Estimated by a model fitted to DFT

| Compound | Symmetry | Case | Theory | Remark | Result |
|---|---|---|---|---|---|
| theta-Al$_{2}$O$_{3}$ | - | Ba–Ga defect pair (Ba$_\text{Al}$–Ga$_\text{Al}$) | surrogate HSE | - | binding energy E$_{b}$ for (Ba$_\text{Al}$-Ga$_\text{Al}$)$^{0}$ formed from Ba$_\text{Al}^{0}$ + Ga$_\text{Al}^{0}$ (positive means attraction) 0.1 eV |
| rock-salt MgO | - | Nb–Ni defect pair (Nb$_\text{Mg}$–Ni$_\text{i}$) | surrogate HSE | shallow levels aren't counted | (0/1-) charge transition level below the CBM 0.33 eV |
| cubic InP | F$\bar{4}$3m, cubic | Y–Na defect pair (Y$_\text{In}$–Na$_\text{i}$) | ML-HSE | - | binding energy E$_{b}$ for (Y$_\text{In}$-Na$_\text{i}$)$^{1+}$ formed from Y$_\text{In}^{0}$ + Na$_\text{i}^{1+}$ (positive means attraction) 0.04 eV |
| TiSrO$_{3}$ | I4/mcm, tetragonal | Ni diffusing interstitially, tetragonal, q = +4 | estimated r²SCAN | - | migration barrier 2.22 eV |
| cubic BAs | F-43m | C on As's site next to Mo on B's site | ML-HSE | - | binding energy E$_{b}$ for (C$_\text{As}$-Mo$_\text{B}$)$^{0}$ formed from C$_\text{As}^{1-}$ + Mo$_\text{B}^{1+}$ (positive means attraction) 1.29 eV |
| alpha-quartz SiO2 | P3221 | interstitial Cu next to interstitial H | ML-HSE | - | binding energy E$_{b}$ for (Cu$_\text{i}$-H$_\text{i}$)$^{2+}$ formed from Cu$_\text{i}^{1+}$ + H$_\text{i}^{1+}$ (positive means attraction) -1.08 eV |
| C | Fd$\bar{3}$m, cubic | Re–Se defect pair (Re$_\text{C}$–Se$_\text{C}$) | ML-HSE | - | binding energy E$_{b}$ for (Re$_\text{C}$-Se$_\text{C}$)$^{0}$ formed from Re$_\text{C}^{0}$ + Se$_\text{C}^{0}$ (positive means attraction) 2.56 eV |
| HfSiO$_{4}$ | I4$_{1}$/amd, tetragonal | C–K defect pair (C$_\text{Hf}$–K$_\text{Hf}$) | ML-estimated HSE | - | binding energy E$_{b}$ for Fermi energy at the valence band edge (positive means attraction) 0.84 eV |
| beta-Si$_{3}$N$_{4}$ | - | Ag–Ba defect pair (Ag$_\text{Si}$–Ba$_\text{Si}$) | ML-HSE | shallow levels aren't counted | (2-/3-) charge transition level above the VBM 2.77 eV |
| monoclinic ZrO$_{2}$ | P2$_{1}$/c, monoclinic | Cd–Nb defect pair (Cd$_\text{Zr}$–Nb$_\text{Zr}$) | ML-estimated HSE | shallow levels aren't counted | (2+/1+) charge transition level above the VBM 0.27 eV |
| TaN | P-6m2 | W migration by the vacancy mechanism, WC-type, on N's site, paired with a vacancy of N | ML-r²SCAN | - | migration barrier 4.85 eV |
| HfO2 | Pca21 | N on O's site next to Re on Hf's site | ML-predicted HSE | shallow levels aren't counted | (1+/0) charge transition level above the VBM 3.2 eV |
| zinc-blende GaAs | - | vacancy–F defect pair (Va$_\text{Ga}$–F$_\text{i}$) | ML-predicted HSE | - | binding energy E$_{b}$ for Fermi energy at the valence band edge (positive means attraction) 1.27 eV |
| ZrHfO$_{4}$ | Pc, monoclinic | Al diffusing interstitially, ordered ferroelectric, q = +1 | surrogate r²SCAN | - | migration barrier 1.98 eV |
| molybdenite (MoS$_{2}$) | P6$_{3}$/mmc, hexagonal | Sc–vacancy defect pair (Sc$_\text{Mo}$–Va$_\text{Mo}$) | ML-HSE | - | binding energy E$_{b}$ for neutral defects (positive means attraction) 1.11 eV |
| c-In$_{2}$O$_{3}$ | - | Al–As defect pair (Al$_\text{In}$–As$_\text{O}$) | surrogate HSE | - | binding energy E$_{b}$ for (Al$_\text{In}$-As$_\text{O}$)$^{3+}$ formed from Al$_\text{In}^{0}$ + As$_\text{O}^{3+}$ (positive means attraction) 1.25 eV |